formula; symmetry; functional; result
Sr₃(ScO₃)P; P6₃/mmc; ML-r²SCAN; high-frequency relative permittivity 5.2
Sr₃C₃Te; P6̄m2; ML-r²SCAN; high-frequency relative permittivity 5.3
Rb₃TlAt₄; R3̄m; ML-r²SCAN and r²SCAN+rVV10; high-frequency relative permittivity 3.7
Cs₂CdTiO₄; Pca2₁; ML-HSE06, on the structure from r²SCAN+U; high-frequency relative permittivity 3.1
BaMoF₈; P422; ML-r²SCAN; high-frequency relative permittivity 2.5
Sr₂O(O₃); Cmcm; ML-r²SCAN; high-frequency relative permittivity 3.0
Cs4PbO4; P-1; ML-HSE; high-frequency relative permittivity 3.2
Cs₂H₂BrCl₂F; Pm; ML-r²SCAN and r²SCAN+rVV10; high-frequency relative permittivity 2.4
Ba₃Ca₃Mo₂N₈; P2₁2₁2₁; ML-r²SCAN; high-frequency relative permittivity 5.4
TaPO5; C2221; ML-r²SCAN; clamped-ion permittivity ε∞ computed with the r2SCAN functional 3.6
Cu2B2TeS3; C2; ML-HSE; high-frequency relative permittivity 7.8
BaSrTiSnO₆; F4̄3m; ML-HSE; high-frequency relative permittivity 4.3
Pb₃GaF₉; Pnma; ML-r²SCAN; high-frequency relative permittivity 3.0
Sr₅Ti₂N₇; P1̄; ML-r²SCAN; clamped-ion permittivity ε∞ computed with the r2SCAN functional 5.7
CsYUO₂(PO₄)₂; P1̄; ML-r²SCAN; high-frequency relative permittivity 2.8
Th₂S₃F₂; Ia3̄d; ML-r²SCAN; clamped-ion permittivity ε∞ computed with the r2SCAN functional 5.9